Surrogate-model predictions

According to estimated r2SCAN+rVV10, LaPb₃(110) deposited on Ba₃SnO(110) has a work of separation of 1.02 J m-2.

At the estimated r2SCAN+rVV10 level, Pd₂Si(112̄1) covered by Ni(001) (remark: this method has passed no lab check, and failed one on pairs that react) shows a work of separation of 4.03 J m-2.

According to estimated r2SCAN+rVV10, I4/mcm Mo2B(211) on Fm-3m ThSe(100) has a work of separation of 2.64 J m-2.

At the estimated r2SCAN+rVV10 level, hexagonal NbN(101̄2) deposited on NbB(111) shows a work of separation of 4.16 J m-2.

According to estimated r2SCAN+rVV10, body-centered cubic W(110) deposited on Fe₂O₃(101̄1) (remark: this method failed a lab check: work of separation) has a work of separation of 2.83 J m-2.

According to estimated r2SCAN+rVV10, Fm-3m Cs2PtCl6(110) on P42/mmc PtS(101) has a work of separation of 0.28 J m-2.

According to estimated r2SCAN+rVV10, Li₂CO₃(001) covered by Os(0001) (remark: this method failed a lab check: a work of adhesion's change between two substrates) has a work of separation of 0.46 J m-2.

At the estimated r2SCAN+rVV10 level, InSe(0001) (P6₃/mmc) deposited on Al₅C₃N(0001) shows a work of separation of 0.3 J m-2.

According to estimated r2SCAN+rVV10, Pt(111) deposited on NiSi(011) has a work of separation of 4.05 J m-2.

According to estimated r2SCAN+rVV10, MoGe₂(100) deposited on Ni(100) has a work of separation of 3.6 J m-2.

According to estimated r2SCAN+rVV10, CuAl₂(110) deposited on Al₅C₃N(0001) (remark: this method failed a lab check: work of separation) has a work of separation of 1.12 J m-2.

According to estimated r2SCAN+rVV10, Ba₂PbO₄(110) deposited on IrAs₃(110) has a work of separation of 1.47 J m-2.

At the estimated r2SCAN+rVV10 level, Mo₂B(001) deposited on PdGa(100) shows a work of separation of 3.65 J m-2.

According to estimated r2SCAN+rVV10, Fm-3m NbN(100) on Fm-3m ErAs(100) has a work of separation of 1.5 J m-2.

According to estimated r2SCAN+rVV10, LaBi(100) deposited on V₂AlC(0001) has a work of separation of 2.3 J m-2.

At the estimated r2SCAN+rVV10 level, InVO₄(010) deposited on Ca₃SiO(110) shows a work of separation of 2.1 J m-2.

At the estimated r2SCAN+rVV10 level, Sn(110) deposited on SrF₂(111) (remark: this method failed a lab check: work of separation) shows a work of separation of 0.26 J m-2.

At the estimated r2SCAN+rVV10 level, TaP(001) deposited on ZrAl₃(101) shows a work of separation of 4.28 J m-2.

According to estimated r2SCAN+rVV10, Li₂SiO₃(100) covered by Ti(0001) (remark: this method failed a lab check: a work of adhesion's change between two substrates) has a work of separation of 1 J m-2.

At the estimated r2SCAN+rVV10 level, PdCoO₂(0001) deposited on TbMg(100) shows a work of separation of 5.78 J m-2.

At the estimated r2SCAN+rVV10 level, TiRu(100) deposited on cubic CdS(100) (remark: this method failed a lab check: work of separation) shows a work of separation of 2.73 J m-2.

At the estimated r2SCAN+rVV10 level, zinc-blende BN(110) deposited on CdP₂(110) shows a work of separation of 0.53 J m-2.

According to estimated r2SCAN+rVV10, LaMg₃(100) deposited on Cr₅B₃(001) has a work of separation of 3.01 J m-2.

At the estimated r2SCAN+rVV10 level, Al-terminated Nb₂AlC(0001) covered by Ni(001) (remark: this method has passed no lab check, and failed one on pairs that react) shows a work of separation of 4.67 J m-2.

At the estimated r2SCAN+rVV10 level, BeO(101̄0) covered by AgMg(110) (remark: this method failed a lab check: a work of adhesion's change between two substrates) shows a work of separation of 0.95 J m-2.

According to estimated r2SCAN+rVV10, Y₂BiO₂(101) deposited on LaCuOS(102) (remark: this method failed a lab check: work of separation) has a work of separation of 0.97 J m-2.

At the estimated r2SCAN+rVV10 level, Pt₂Ge(101̄1) deposited on RuSb₂(010) (remark: this method failed a lab check: work of separation) shows a work of separation of 2.14 J m-2.

At the estimated r2SCAN+rVV10 level, GaAs(111)A deposited on Ba₂PCl(0001) shows a work of separation of 0.6 J m-2.

According to estimated r2SCAN+rVV10, AlSb(110) deposited on BaGeF₆(011̄2) has a work of separation of 0.45 J m-2.

According to estimated r2SCAN+rVV10, AgInO₂(011̄2) deposited on Ba₃P₁₄(010) has a work of separation of 0.88 J m-2.

According to estimated r2SCAN+rVV10, Fe₃Al₂Si₄(021) deposited on CuRhO₂(101̄4) (remark: this method failed a lab check: work of separation) has a work of separation of 3.09 J m-2.

At the estimated r2SCAN+rVV10 level, HfMo₂(100) deposited on SiS₂(010) (remark: this method failed a lab check: work of separation) shows a work of separation of 2.86 J m-2.